Estimates from a network trained on simulations for real and hypothetical materials.

FrMn2Ge2 (I4/mmm, tetragonal) by ML-r2SCAN -> lightness in the CIE L*a*b* color space 71
Ca2Zr2Zn6CoCu (Cm) by ML-r2SCAN -> lightness in the CIE L*a*b* color space 80
Ti5Co (Cmcm, orthorhombic) by ML-r2SCAN -> lightness in the CIE L*a*b* color space 79
Zr6Zn7Ga16 (Fm-3m, cubic) by ML-r2SCAN -> lightness in the CIE L*a*b* color space 81
Cu3CaPt2 (Pmc21) by ML-r2SCAN -> lightness in the CIE L*a*b* color space 80
Ti3Ru4Zn (R-3m, rhombohedral) by ML-r2SCAN -> lightness in the CIE L*a*b* color space 81
Nb2Zn3Al (P63/mmc) by ML-r2SCAN -> lightness in the CIE L*a*b* color space 78
La23PdAl72 (P-6m2, hexagonal) by ML-r2SCAN -> lightness in the CIE L*a*b* color space 83